A fitted model's guesses for materials that may not exist (not first-principles results):

crystal & symmetry & system & method & result \\
\hline
AuIn5Se8 (gold indium selenide) & P-42m & - & ML-r2SCAN+rVV10 & m_h* along c 5 m_e \\
SrBiAgSe3 (strontium bismuth silver selenide) & Cmcm & - & ML-r2SCAN+rVV10 shifted to the HSE06 gap & estimated optical absorption onset relative to E_g 0.44 eV \\
TaO2(110)/Cu(111) & - & - & ML-r2SCAN+rVV10 & ΔΦ (TaO2 relative to Cu) -1.0 eV \\
Al2MgMnO6 (aluminum magnesium manganese oxide) & P21/c & - & ML-r2SCAN+U shifted to the HSE06 gap & direct optical absorption onset E_onset at 1 μm⁻¹ 4.0 eV \\
CaCoGe (calcium cobalt germanide) & P4/nmm & - & ML-r²SCAN & ε_2 at 1.5 eV excluding the intraband (Drude) term 19 \\
ZnWO3 (zinc tungsten oxide) & C2/c & at 300 kelvin & ML-r²SCAN & tunnelling contribution as a percentage of thermal conductivity 7 \\
Hf5Rh2B12 & R-3m & - & ML-r²SCAN & electronic density of states at the Fermi level N(E_F) 0.21 per eV per atom \\
SrRhIrGa2 intermetallic & P4/nmm & - & ML-r²SCAN & universal elastic anisotropy index 0.13 \\
CoGaAlO4 & P41 & at 300 K & ML-r2SCAN+U & specific-heat-weighted anharmonic phonon linewidth in percent of frequency 1.0 \\
BaPbO2 (barium lead oxide) & P21/c & - & ML-r2SCAN + SOC & linear spin-splitting coefficient of the conduction band 0.000 eV Å \\
strontium tellurate & Pbcn & at 300 kelvin & ML-r²SCAN & tunnelling contribution as a percentage of thermal conductivity 10 \\
Cr3Ni intermetallic & P4/mmm & - & ML-r²SCAN & R(550 nm) 53 % \\